Estimates for ideal, clean interfaces

At the ML-predicted r2SCAN+rVV10 level, a cubic CaSe(100)/orthorhombic SrCaGe(001) stack shows a work of separation of 0.65 J/m².
At the ML-predicted r2SCAN+rVV10 level, R-3m LiPb(11-20) on P63/m Nb3S4(10-10) shows a work of separation of 1.32 J/m².
At the ML-predicted r2SCAN+rVV10 level, a cubic SrTl(110)/orthorhombic YSi(001) stack shows a work of separation of 1.27 J/m².
At the ML-predicted r2SCAN+rVV10 level, a cubic Ar(111)/orthorhombic RbO(013) stack shows a work of separation of 0.1 J/m².
At the ML-predicted r2SCAN+rVV10 level, a L12 ScRh<sub>3</sub>(111)/cubic ScAs(100) stack shows a work of separation of 2.51 J/m².
According to ML-predicted r2SCAN+rVV10, a hexagonal GaN(10-10)/orthorhombic Ca<sub>2</sub>SiO<sub>4</sub>(110) stack has a work of separation of 1 J/m².
At the ML-predicted r2SCAN+rVV10 level, a tetragonal Ba<sub>2</sub>ZrO<sub>4</sub>(110)/perovskite YScO<sub>3</sub>(110) stack shows a work of separation of 1.54 J/m².
At the ML-predicted r2SCAN+rVV10 level, a tetragonal ZnSiAs<sub>2</sub>(110)/tetragonal AgAuF<sub>4</sub>(110) stack shows a work of separation of 1.65 J/m².